# Neural-network predictions (not calculations)

CuCoAlO4 (space group P4122), at 300 K by ML-r2SCAN+U -> κ_lat without phonon-isotope scattering 21.7 W/(m·K)
ErFeIr (space group Imma), (121) slab by ML-DFT-r2SCAN -> work function φ 3.69 eV
EuBi5Al6O18 (space group Cm) by ML-DFT-r2SCAN -> bulk modulus 124 GPa
Na3BiSe3 (space group P21/m) by ML-DFT-r2SCAN -> high-frequency dielectric constant ε_∞ (r2SCAN) 6.75
a-La-Si-Ta-O (cation ratio La:Si:Ta = 55:35:10) by ML-DFT-r2SCAN (remark: a learned potential made the glass) -> per-atom formation energy -3.42 eV/atom
La2PdGa (space group Imma) by ML-r2SCAN, quasi-harmonic to first order -> α_V/3 at 300 K (r2SCAN) 13.0 ×10⁻⁶ K⁻¹
Bi13Te3Rh3PbAu3 (space group P1) by ML-DFT-r2SCAN (remark: without LO-TO splitting) -> ω_max(Γ) 180 cm-1
amorphous SiO2/HfO2 stack with an oxide layer whose cations are 50% gadolinium and 50% yttrium by ML-DFT-r2SCAN (remark: a learned potential made the glass; this method failed a lab check; the HfO2 is largely crystalline) -> ΔVt -0.425 V